Calculated results with some random noise added

Within approximate r2SCAN, substitutional Au on the Al sublattice diffusing with a Al vacancy in Al (fcc) is found to have a migration barrier (in all three dimensions) of 0.53 eV.
Within approximate r2SCAN, La(i) carrying total charge +3 in orthorhombic Si2N2O is found to have a migration barrier (along [0 0 1]) of 1.91 eV.
Y(Ti) diffusing via V(Ti) carrying total charge -5 in anatase TiO2 was studied in approximate r2SCAN (remark: The guest and the vacancy have formal charges of one sign, so they may repel, and be kept together only by the definition), where its diffusion barrier (along [0 1 0]) equals 1.83 eV.
Within approximate HSE06, interstitial C in the +4 charge state in GeO2 (P3121) (α-quartz) (remark: r2SCAN's barrier changed by +0.40 eV from the smaller supercell to the larger, so it may not be converged in the cell's size; In r2SCAN a form with the displaced host atom further from the guest, or the host further rearranged, lies up to 0.3 eV below the lowest compact form) is found to have a kinetic barrier to long-range diffusion (in all three dimensions) of 1.32 eV.
Within approximate r2SCAN, Pt(Ni) diffusing via V(Ni) in fcc Ni is found to have a diffusion barrier (in all three dimensions) of 1.6 eV.
Within approximate HSE06, interstitial Sb atoms [+3] in HfSiO4 (zircon-type) is found to have a migration energy (along [0 0 1]) of 1.88 eV.
The +3 state of Ga in interstitial configuration in YF3 (orthorhombic) was studied in approximate r2SCAN, where its migration barrier (along [0 1 0]) equals 2.02 eV.
The -4 state of Si(Hf) diffusing via V(Hf) in monoclinic HfO2 was studied in approximate HSE06, where its migration barrier (along [1 -1 -1]) equals 5.14 eV.
Within approximate r2SCAN, interstitial Cu [+1] in ZnS (F-43m) (zinc-blende) is found to have a long-range migration barrier (in all three dimensions) of 1.14 eV.
The Be_Zn-V_Zn pair carrying total charge -2 in ZnTe (F-43m) (zinc-blende) was studied in approximate r2SCAN, where its energy barrier for diffusion (excluding formation) (in all three dimensions) equals 1.36 eV.
Within approximate r2SCAN, Zr on the Au site paired with a Au vacancy in fcc Au is found to have a diffusion barrier (in all three dimensions) of 1.6 eV.
Within approximate r2SCAN, phosphorus migration by the vacancy mechanism in NiSi (Pnma) (orthorhombic, on Si's site, paired with a vacancy of Si) is found to have a diffusion barrier (at least along [0 1 0]) of 2.07 eV.
Within approximate HSE06, P in interstitial configuration carrying total charge -1 in Al2O3 (C2/m) (θ-phase) (remark: The lowest form's or the saddle's largest moves, in the smaller cell and then in HSE06, add up to over 0.8 Å, so HSE06's value is less sure) is found to have a migration energy (along [0 1 0]) of 0.8 eV.
Within approximate r2SCAN, the interstitial Sn atom in charge state +2 in LiTaO3 (rhombohedral) is found to have a hopping barrier for long-range diffusion (in all three dimensions) of 3.78 eV.
Diffusing O interstitials in hcp Ru was studied in approximate r2SCAN, where its migration barrier (along [0 0 1]) equals 1.2 eV.
Zn_Ca + V_Ca complex [-2] in fluorite CaF2 was studied in approximate r2SCAN, where its migration barrier (in all three dimensions) equals 1.42 eV.